Machine-learning estimates, not calculations

A complex of Be on the Hf sublattice and Li substituting for Hf at nearest-neighbour separation in HfO2 in Pca21 was studied in estimated HSE06 (remark: shallow levels aren't counted), where its ε(-1/-2) − E_V equals 1.77 eV. The Lu_B-Si_B pair in h-BN in P63/mmc was studied in ML-estimated HSE06 (remark: shallow levels aren't counted), where its +2/+1 ionization level above the VBM equals 0.15 eV. Within estimated HSE06, the first-neighbour pair formed by substitutional Sn on the Si site and a single Pd atom replacing Si in diamond cubic Si (remark: shallow levels aren't counted) is found to have a transition level above valence band (0/-1) of 0.97 eV. F on O's site next to P on O's site in corundum (Al2O3) was studied in ML-predicted HSE06 (remark: shallow levels aren't counted), where its thermodynamic charge transition level (+1/0) from the valence band equals 3.17 eV. Within ML-predicted HSE06, Sc in place of one Zr atom paired with interstitial H in HfZrO4 in Pc (an ordered alloy) (remark: shallow levels aren't counted) is found to have a transition level above valence band (0/-2) of 4.2 eV. Within ML-estimated HSE06, a Cl_i interstitial beside substitutional silicon on the gallium sublattice in β-Ga2O3 (remark: shallow levels aren't counted) is found to have a position of the +1/0 level above the VBM of 3.14 eV. Within estimated HSE06, C on F's site next to Na on Ca's site in CaF2 in Fm-3m (remark: shallow levels aren't counted) is found to have a transition level above valence band (+2/+1) of 4.7 eV. The N_O-W_Sc complex in cubic Sc2O3 was studied in surrogate HSE06 (remark: shallow levels aren't counted), where its E(+4/+2) − E_VBM equals 0.79 eV.